Task: estimate the ML-r2SCAN result for Cd3Ba4Na (No. 123).
Answer: rigidity modulus 9.9 GPa

Task: estimate the ML-r2SCAN result for CaScMn (Pbca).
Answer: rigidity modulus 19.8 GPa

Task: estimate the ML-r2SCAN+rVV10 result for strontium hexahydroxozincate (Sr2Zn(OH)6) (No. 14).
Answer: rigidity modulus 30.7 GPa

Task: estimate the ML-r2SCAN result for Cu2OSe (No. 63).
Answer: rigidity modulus 18.8 GPa

Task: estimate the ML-r2SCAN result for CsNbF6 (Ia-3).
Answer: rigidity modulus 5.4 GPa

Q: What does ML-r2SCAN give for ZnErRbO3 (No. 63)?
A: The rigidity modulus is 37.6 GPa.

Q: What does ML-r2SCAN give for In2Au2Y3 (No. 65)?
A: The rigidity modulus is 32.3 GPa.

Task: estimate the ML-r2SCAN result for RhGdAs (No. 62).
Answer: rigidity modulus 57 GPa